Output of a DFT surrogate for real and hypothetical materials:

formula & symmetry & functional & interband imaginary permittivity ε″ at 1.25 eV \\
\hline
Ag4InTe5 & I4/m & ML-r2SCAN+rVV10 & 11.1 \\
Mg$_4$RuRhSn$_2$ & P$\bar{6}$m2, #187 & ML-r²SCAN & 15.4 \\
TmGaSi & Cmcm, #63 & ML-r²SCAN & 27.5 \\
La$_2$Ti$_3$Bi$_3$ & Pmmm, #47 & ML-r2SCAN+rVV10 & 23.5 \\
W$_2$Pd$_3$Pt & Pmm2, #25 & ML-r²SCAN & 32.7 \\
Zr2TaNb & Pmmm & ML-r²SCAN & 29.2 \\
Ni$_3$RhPt$_4$ & I4/mmm, #139 & ML-r²SCAN & 42.9 \\
Pd$_8$AgZn$_2$ & P$\bar{1}$, #2 & ML-r²SCAN & 35.5 \\